Estimates from a network trained on simulations for possibly hypothetical materials (not calculations).

Al(111) bonded to valentinite-type Sb₂O₃(100) / ML-r²SCAN+rVV10 with HSE06 band edges / electron injection barrier: 0.9 eV
Mo(110) bonded to andalusite-type Al₂SiO₅(001) / ML-r²SCAN+rVV10 with HSE06 band edges / electron injection barrier: 3.2 eV